compound	symmetry	theory	energy of cohesion [eV atom⁻¹]
ThNb₄N₄	Im3̄m	ML-r2SCAN	6.9